# A fitted model's guesses for materials that may not exist (not calculations)

Calculations on a S vacancy defect in AgCu2TaS4 (Ama2, #40) with ML-DD-RSH-CAM (remark: further charges may be stable) yield a transition level above valence band (+1/0) of 0.8 eV.
Calculations on a Tm substitutional on Cd in ordered CdSe0.25Te0.75 (R3m, #160) with ML-r2SCAN+rVV10 with HSE06 band edges (remark: further charges may be stable; 4f levels left out) yield a transition level above valence band (+1/0) of 1.2 eV.
With ML-r2SCAN with HSE06 band edges, we obtain for a Si substitutional on O in NaPr(SeO4)2 (P-1, #2) (remark: further charges may be stable; 4f levels left out) a transition level above valence band (+1/0) of 3.3 eV.
With ML-r2SCAN+rVV10 with HSE06 band edges, we obtain for P on As's site in CdZnGe2AsP3 (P1) (remark: further charges may be stable) a transition level above valence band (+1/0) of 0.0 eV.
With ML-HSE06 hybrid DFT, we obtain for a Sn substitutional on In in ordered In0.5Ga1.5O3 (P-1, #2) (remark: further charges may be stable) a transition level above valence band (+1/0) of 3.8 eV.
With ML-DD-RSH-CAM, we obtain for antisite As on the Mg sublattice in Mg2AsN3 (Cmc2_1, #36) (remark: further charges may be stable) a transition level above valence band (+1/0) of 3.7 eV.
With ML-HSE06 hybrid DFT, we obtain for La on Ca's site in CaCu2S2 (P-3m1) (remark: further charges may be stable) a transition level above valence band (+1/0) of 2.3 eV.
Calculations on a Ba substitutional on Cs in Cs2Sn2Se3 (P2_13, #198) with ML-HSE06 hybrid DFT (remark: further charges may be stable) yield a transition level above valence band (+1/0) of 1.9 eV.